SnO₂ (space group Pa3̄), (111) surface plane by ML-DFT (r2SCAN) -> surface formation energy 1.34 J m⁻²
LiTb₆Mg₂₂ (space group R3m), (112̄0) surface plane by ML-DFT (r2SCAN) -> surface formation energy 0.93 J m⁻²
In₂BiP (space group R3̄m), (101̄4) surface plane by ML-DFT (r2SCAN) -> surface formation energy 0.31 J m⁻²
Sr₂Pd₃Zn₄Al (space group P4̄m2), (116) surface plane by ML-DFT (PBEsol) -> surface formation energy 0.99 J m⁻²